Estimates only: a machine-learned model predicted what each named method would give, and no value below is a calculation or measurement. Some random noise has been added.

At the ML-estimated r2SCAN level, the best-site segregation energy (interface minus semiconductor interior) for substitutional As at the plane of contact between Na (bcc) and Si(110) (remark: an idealized interface) is about -1.77 eV.
Method: ML-estimated r2SCAN; property: dopant segregation energy; structure: the NbAl₃/Si(001) interface with interstitial Zr (remark: an idealized interface); value: -1.98 eV.
ML-estimated r2SCAN solute segregation energy (energy with the dopant at its preferred interface site less that with it in the semiconductor) for a single Te atom replacing Ge at the buried interface of a-Ti₀.₈Zr₀.₂O₂-covered Ge(001) (remark: an idealized interface; a learned potential made the glass): -1.7 eV.
System: O at an interstitial site at the interface that Si(001) forms with a-Al₂Hf₂O₇ (remark: an idealized interface; a learned potential made the glass); functional: ML-estimated r2SCAN; dopant segregation energy: -1.4 eV.
At the ML-estimated r2SCAN level, the segregation energy per dopant atom for Mo₃Si (A15) on Ge(001) with substitutional Te on the Ge site at the interface (remark: an idealized interface) is about -2.3 eV.
For reference, the ML-estimated r2SCAN interfacial segregation energy (energy at the preferred interface site, taking the semiconductor interior as zero) for one Hf atom in an interstitial position at the Ge(110) face beneath a layer of TaGe₂ (remark: an idealized interface) is -3.1 eV.
The short answer is that the ML-estimated r2SCAN energy of segregation (dopant at the optimal interface site minus dopant in the semiconductor) for the S interstitial in the interfacial region of RhGa/Si(001) (remark: an idealized interface) is -2.9 eV.
With exchange and correlation described by ML-estimated r2SCAN, the segregation energy per atom (most stable interface position minus a position inside the semiconductor) for an interstitial Ta atom at the interface of Si(111) with an overlayer of VCoSi (remark: an idealized interface) is -2.60 eV.
